Rough figures, taken from calculations and perturbed at random.

For substitutional aluminum on the silicon site complexed with substitutional aluminum on the silicon site in sinoite (disilicon dinitride oxide), approximate PBE0 gives the charge-state transition level (+/0) referenced to the VBM as 0.40 eV.
For a system consisting of arsenic-vacancy-assisted migration of arsenic-site selenium in gallium monoarsenide (q = -2), the approximate HSE06 migration barrier for 3D diffusion is 2.87 eV.
Going by approximate r2SCAN, the free energy change per solute atom on segregation from the bulk to grain boundaries for Al solute in Pd at 800 K should be about -0.21 eV.
Applied to Zn in place of Ge or Si at the interface of Si0.5Ge0.5 on Si(110) (0.6×10¹⁴ per cm²) (remark: the alloy is an ordered stand-in), approximate r2SCAN gives the ΔE_seg (bulk Si → interface) as -0.47 eV.
With approximate HSE06, the charge-state transition level (0/−) referenced to the VBM for Al on Zr's site next to Ca on Zr's site in monoclinic ZrO2 (P21/c) (remark: the host may rearrange around Al_Zr–Ca_Zr(0); the host may rearrange around Al_Zr–Ca_Zr(-1)) is 1.10 eV.
Method: approximate r2SCAN+rVV10 with HSE06 band edges; property: valence-band edge of Ba₃MgNb₂O₉ above that of MgAl₂C₂; structure: P-3m1 Ba3MgNb2O9(0001) on P-3m1 MgAl2C2(0001); value: about -3.1 eV.
According to approximate HSE06, the charge-state transition level (+/0) under the CBM for substitutional aluminum on the silicon site complexed with substitutional phosphorus on the silicon site in zircon-type ZrSiO₄ equals 5.79 eV.
Going by approximate dielectric-dependent hybrid + spin-orbit coupling, the conduction-band edge of SrZrO₃ above that of BaTiO₃ for BaTiO3/SrZrO3 on Y0.5Bi0.5Al0.25Lu0.75O3(001) (remark: this method failed a lab check: barrier for electrons) should be about 2.02 eV.
Within approximate HSE06, the metastable charge-state transition level (5+/4+) referenced to the VBM for substitutional carbon on the oxygen site complexed with substitutional silicon on the hafnium site in orthorhombic hafnium(IV) oxide (Pca2₁) comes to about 0.79 eV.
For palladium hopping between interstitial positions in tetragonal titanium(IV) oxide (I4₁/amd, anatase, q = +2), the migration barrier for 3D diffusion expected from approximate r2SCAN is 1.31 eV.
The entry for Bi in place of Ge or Si at the interface of Si0.5Ge0.5 on Si(001) (1.69×10¹⁴ per cm²) (remark: the alloy is an ordered stand-in) records the approximate r2SCAN E_seg (relative to bulk Si₀.₅Ge₀.₅) as -0.07 eV.
System: Mg on Hf's site next to Y on Hf's site in monoclinic HfO2 (P21/c); functional: approximate HSE06; metastable charge-state transition level (2−/3−) referenced to the VBM: 1.7 eV.
Within approximate HSE06, the E_seg (relative to bulk GaAs) for Al in place of Ga or In at the interface of In0.5Ga0.5P on GaAs(001) (1.56×10¹⁴ per cm²) comes to about -0.1 eV.
For Al substituting for Si in plane 2 (site 1, 4 Si neighbors) at the a-Ti₀.₅₀Si₀.₅₀/Si interface, sample 14, the energy change on segregation from the bulk expected from approximate HSE06 + spin-orbit coupling is -1.2 eV.
With approximate HSE06, the impurity energy in bulk germanium relative to bulk silicon for S_Ge or S_Si at the Ge/Si(001) interface (1.69×10¹⁴ per cm²) is 0.05 eV.
